Predictions of a model fitted to DFT (not first-principles results)

Ba2MgIn4Si3 (No. 162) by ML-r²SCAN -> small-sphere absorption in water over the 400–700 nm range 12.3 μm²/μm³
KrF2(101) [I4/mmm] on a Cu3VSe4(100) [P-43m] substrate by ML-r2SCAN+rVV10 with HSE06 band edges -> conduction-band edge of KrF2 above that of Cu3VSe4 -0.10 eV